Approximate values from a learned model for known or invented materials.

Crystal & Method & Valence offset (film less substrate) [eV] \\
\hline
R-3m KLuS2(0001) on P63/mmc Li3P(0001) & ML-r²SCAN+rVV10 with HSE06 band edges & -1.6 \\